Rough figures, taken from calculations and perturbed at random

approximate HSE06 gives Ge on Ga's site next to interstitial O in beta-Ga2O3 (C2/m) a thermodynamic +2/+1 level above the valence band of 0.81 eV. approximate HSE06 gives Ba occupying one Hf site with Sn occupying one Hf site as its nearest neighbour in monoclinic HfO2 (remark: the host may rearrange around Ba_Hf–Sn_Hf(0)) a thermodynamic charge transition level (0/-1) from the valence band of 1.62 eV. approximate HSE06 gives N on O's site next to Na on Mg's site in rock-salt MgO a -1/-2 ionization level above the VBM of 3.13 eV. approximate HSE06 predicts that the first-neighbour pair formed by As on the N sublattice and Be substituting for Ga in wurtzite GaN (P63mc) (remark: As_N–Be_Ga can rearrange into a lower defect) has a binding energy associated with As_N(+1) + Be_Ga(0) + h⁺ → As_N–Be_Ga(+2) of 2.38 eV. approximate HSE06 gives a B_Si substitution next to substitutional carbon on the silicon sublattice in alpha-quartz SiO2 (P3221) an association energy for B_Si(-1) + C_Si(0) → B_Si–C_Si(-1) of -0.39 eV. approximate HSE06 predicts that a nitrogen atom occupying a boron site in h-BN (P63/mmc) (remark: the host may rearrange around N_B(-1)) has a 0/-1 thermodynamic level (from VBM) of 5.63 eV. approximate HSE06 gives the Si_Zr substitutional defect as a nearest neighbour of a single Cl atom replacing O in baddeleyite (ZrO2) (remark: the host may rearrange around Cl_O–Si_Zr(+3)) a transition level above valence band (+3/+1) of 0.75 eV. approximate HSE06 gives N migration by the interstitial mechanism in Sc2O3 (Ia-3) (bixbyite, charge -3) (remark: In r2SCAN a form with the displaced host atom further from the guest, or the host further rearranged, lies up to 0.3 eV below the lowest compact form) a diffusion barrier (in all three dimensions) of 2.5 eV. approximate HSE06 predicts that F substituting for C next to one Si atom in place of a host C atom in 4H-SiC has a 0/-1 charge-state transition energy above the VBM of 2.71 eV. approximate HSE06 predicts that carbon in place of one silicon atom next to a Mg_Si substitution in beta-Si3N4 (P63/m) (remark: some electrons of C_Si–Mg_Si(-4) may be the host's own; C_Si–Mg_Si(-4) may not be converged; C_Si(-4) can rearrange into a lower defect; some electrons of C_Si(-4) may be the host's own; C_Si(-4) may not be converged) has a binding energy (positive if they attract) (Fermi level at the conduction band's bottom) of -1.66 eV. approximate r2SCAN predicts that vacancy-assisted Sn on Al sites (with V_Al) in Al (Fm-3m) (fcc) has a migration barrier (in all three dimensions) of 1.16 eV. approximate HSE06 gives Zr substituting for Al next to one Zr atom in place of a host Al atom in α-Al2O3 a transition level below conduction band (-1/-2) of 0.43 eV. approximate HSE06 gives B_int(-1) in GaP (zinc-blende) a migration energy (in all three dimensions) of 0.94 eV. approximate r2SCAN predicts that the interstitial Zn atom [+2] in La2O3 (P-3m1) (hexagonal) (remark: The lowest form's or the saddle's largest moves, in the smaller cell and then in HSE06, add up to over 0.8 Å, so HSE06's value is less sure) has a long-range migration barrier (within the (0 0 1) plane) of 0.31 eV. approximate HSE06 predicts that the -1 state of Al_Si with a neighbouring V_Si in Si (Fd-3m) (diamond-cubic) (remark: In r2SCAN, at the lowest form, the triplet lies only +0.06 eV from the closed shell before it relaxes, and it has a path only in the smaller cell) has a migration energy (in all three dimensions) of 1.82 eV. approximate HSE06 gives substitutional beryllium on the carbon sublattice paired with sulfur in place of one carbon atom in diamond a pair binding energy at total charge -1 of 3.45 eV.